{"compound": "BaAuAg", "space_group": "P-62m", "method": "ML-r²SCAN+rVV10", "net magnetization [Bohr magnetons per atom]": 0.00}
{"compound": "ZnRu6P4", "space_group": "P-6m2", "method": "ML-r²SCAN", "remark": "probably metallic, and in good metals electrons carry most of the heat", "lower limit of lattice thermal conductivity [W/(m·K)]": 1.3}
{"compound": "Pb2PdTiO6", "space_group": "P2_1/c", "method": "ML-r²SCAN", "vibrational zero-point energy [meV per atom]": 55}
{"compound": "Cs3NO4", "space_group": "Pnma", "method": "ML-HSE", "estimated smallest valence-to-conduction band separation at the same k-point [eV]": 5.2}
{"compound": "Se3Ga13Te10", "space_group": "Pm-3", "method": "ML-r²SCAN", "net magnetization [Bohr magnetons per atom]": 0.00}
{"compound": "MgIn5", "space_group": "P6/mmm", "method": "ML-r²SCAN", "bare conduction-electron plasma energy E_p [eV]": 8.4}
{"compound": "Sc2Pt3AgSi4", "space_group": "Pm", "method": "ML-r²SCAN", "C_abs/V of a small sphere in water (400–700 nm) [μm²/μm³]": 15}
{"compound": "Ba4Sr2Ga3Ru6", "space_group": "Cmc2_1", "method": "ML-r²SCAN+rVV10", "estimated SOC-corrected band gap [eV]": 0.0}